Estimates from a network trained on simulations for materials that may not exist (not simulated directly):

With ML-DFT (r2SCAN), we obtain for the (100) surface of Pt2AgAu3 in Cmcm a surface energy of 1.18 J/m2. With ML-hybrid DFT (HSE06), we obtain for H26C31I2N4O2 in Cmc21 an estimated band gap of 3.29 eV. With ML-DFT (r2SCAN), we obtain for a (0001)-oriented surface of HfTa2 in P6_3/mmc a work function of 3.37 eV. With ML-DFT (r2SCAN), we obtain for the (109) surface of ScPdIn2 in I4/mmm a work function of 4.10 eV. With ML-DFT (r2SCAN), we obtain for NaYBa2S4 in P-3m1 an estimated band gap of 2.46 eV. With ML-DFT (r2SCAN), we obtain for a (20-1)-oriented surface of Ca2Mg5C8O22F2 in C2/m (from the bulk band edges) an ionization potential of 7.55 eV. With ML-hybrid DFT (HSE06), we obtain for Sr2BiSbO6 in P2_1/c an electronic permittivity of 4.40. With an ML model of a dielectric-dependent hybrid+SOC, we obtain for the KSb0.75Ta0.25O3–PbSnO3 heterointerface, (001) orientation, at the in-plane lattice constant of SrTiO3 (remark: this method failed a lab check) an electron barrier from the first layer into the second of 0.89 eV.